Machine-learning estimates, not calculations

Calculations on Si on the O sublattice and K occupying one Al site on neighbouring sites in α-Al2O3 with ML-estimated HSE06 yield a defect-pair binding energy for K_Al(-2) + Si_O(0) → K_Al–Si_O(-2) of 1.25 eV. Calculations on W occupying one Hf site immediately neighbouring an extra Cu atom between lattice sites in monoclinic HfO2 with surrogate HSE06 yield a binding energy (positive if they attract) (Fermi level at the conduction band's bottom) of 0.7 eV. Calculations on a complex of Mo at a Ga site and substitutional Sn on the Ga sublattice in β-Ga2O3 with ML-HSE06 (remark: shallow levels aren't counted) yield a +2/+1 charge-state transition energy above the VBM of 2.8 eV. With surrogate HSE06, we obtain for a complex of W at a site normally held by Hf and substitutional Te on the O site at nearest-neighbour separation in hafnon, HfSiO4 a binding energy (attraction positive) for Te_O(-2) + W_Hf(-3) → Te_O–W_Hf(-5) of 1.05 eV. Calculations on P on Si's site next to interstitial Ni in 4H-SiC with surrogate HSE06 (remark: shallow levels aren't counted) yield a transition level for +1/0 relative to the VBM of 2.35 eV. Calculations on Al on the Zr site next to W at a Hf site in HfZrO4 [Pc] (an ordered alloy) with ML-HSE06 yield a Fermi-level-dependent binding energy at mid-gap of 0.68 eV. Calculations on a complex of Sr replacing a Si atom and interstitial N in α-quartz SiO2 with ML-predicted HSE06 yield an energy lowering upon pairing, Sr_Si(0) + N_i(+1) → Sr_Si–N_i(+1) of 2.94 eV. Calculations on Te occupying one Ge site with As occupying one Ge site as its nearest neighbour in diamond-cubic Ge [Fd-3m] with ML-HSE06 yield an energy released by the reaction As_Ge(+1) + Te_Ge(+2) + 2 e⁻ → As_Ge–Te_Ge(+1) of 0.29 eV. With ML-estimated HSE06, we obtain for Sb occupying one Si site next to Ag occupying one Si site in diamond cubic Si a charge-neutral pair binding energy of 1.12 eV. With estimated HSE06, we obtain for Si on the O site paired with a Sr atom occupying a Zr site in baddeleyite (ZrO2) (remark: shallow levels aren't counted) a location of ε(0/-1) above the valence band edge of 3.36 eV. With ML-r2SCAN, we obtain for the Cl_F–V_F complex with charge -1 in CaF2 (fluorite-type) a kinetic barrier to long-range diffusion of 2.8 eV. With ML-estimated HSE06, we obtain for a nearest-neighbor pair of an extra, interstitial Ni atom and Ca substituting for Ga in wurtzite GaN [P63mc] a fixed-charge binding energy (q = -1) of 0.33 eV. Calculations on an extra Cr atom between lattice sites directly beside Ti at a site normally held by Si in β-Si3N4 with ML-predicted HSE06 yield a charge-conserving binding energy for Ti_Si(-1) + Cr_i(0) → Ti_Si–Cr_i(-1) of 1.06 eV. Calculations on interstitial N adjacent to Ta occupying one In site in CuAu-I ordered InGaAs2 (an ordered alloy) with ML-HSE06 yield a charge-neutral pair binding energy of 1.15 eV. With surrogate HSE06, we obtain for the nearest-neighbour pair of Na at an interstitial site and the S vacancy in molybdenite (MoS2) [P63/mmc] (remark: shallow levels aren't counted) a transition level above valence band (+1/0) of 0.34 eV. Calculations on La on the Sr sublattice in the first coordination shell of Cl at an interstitial site in tetragonal SrTiO3 with ML-predicted HSE06 (remark: shallow levels aren't counted) yield a depth of the +2/+1 level below the CBM of 1.76 eV. Calculations on Al on In's site next to interstitial Ni in bixbyite In2O3 [Ia-3] with ML-predicted HSE06 yield a binding energy of the +1 complex of 0.37 eV. With estimated HSE06, we obtain for Hf on La's site next to W on La's site in hexagonal La2O3 [P-3m1] a stabilization energy of the pair in Hf_La(+1) + W_La(0) → Hf_La–W_La(+1) of 0.3 eV. Calculations on C migration by the vacancy mechanism in GaAs [F-43m] (zinc-blende, on As's site, paired with a vacancy of As, charge -2) with ML-estimated HSE06 yield a hopping barrier for long-range diffusion of 2.59 eV. Calculations on the -1 state of Y_Be–V_Be pair in BeO (wurtzite) with surrogate r2SCAN yield a long-range migration barrier of 2.51 eV. With ML-predicted r2SCAN, we obtain for the Ge_Ir–V_Ir complex in Ir [Fm-3m] (fcc) a rate-limiting migration barrier of 2.12 eV. With estimated r2SCAN, we obtain for interstitial Pd diffusion in GaSb [F-43m] (zinc-blende, charge 0) a migration barrier of 0.28 eV. With ML-predicted HSE06, we obtain for Al replacing an In atom paired with an As atom occupying an In site in zinc-blende InP a binding energy of the complex formed via Al_In(0) + As_In(0) → Al_In–As_In(0) of 0.07 eV. With estimated HSE06, we obtain for the 1NN complex of a vacancy left by a missing O atom with substitutional Mg on the Sn site in rutile SnO2 (remark: shallow levels aren't counted) a transition level above valence band (+2/+1) of 0.31 eV.